ML-r2SCAN predicts that TmNiSn (Pnma) has a R(650 nm) of 48.0 %.
ML-r2SCAN gives GaSi (P21/c) a R(650 nm) of 53.4 %.
ML-r2SCAN predicts that Ce2SnSe2 (I4/mmm) has a R(650 nm) of 38.9 %.
ML-r2SCAN gives Y3Al4Te2Se2O4 (Pm) a R(650 nm) of 23.2 %.
ML-r2SCAN gives LaNi3Al (Cmme) a R(650 nm) of 62.9 %.
ML-r2SCAN gives Sc2Ni5B4 (C2/m) a R(650 nm) of 54.5 %.
ML-r2SCAN predicts that Ca2NiSi3 (Pmmn) has a R(650 nm) of 40.6 %.
ML-r2SCAN predicts that VCo6Ge (P4/mmm) has a R(650 nm) of 65.1 %.
ML-r2SCAN gives Mg6TlIn3 (P21/m) a R(650 nm) of 84.4 %.
ML-r2SCAN gives Y2Pt2Ag (P4/mbm) a R(650 nm) of 54.4 %.
ML-r2SCAN gives Zr4Rh (Cc) a R(650 nm) of 61.9 %.
ML-r2SCAN gives Nb3Li (Pm-3n) a R(650 nm) of 64.5 %.
ML-r2SCAN predicts that Zr2InRh2 (P4/mbm) has a R(650 nm) of 50.7 %.
ML-r2SCAN gives CsRb2Mg2In8Ni4 (Amm2) a R(650 nm) of 54.5 %.
ML-r2SCAN gives LaFeNiAl (R3m) a R(650 nm) of 56.9 %.
ML-r2SCAN gives Sr9Mg4Ga9Pd7 (Im-3m) a R(650 nm) of 58.4 %.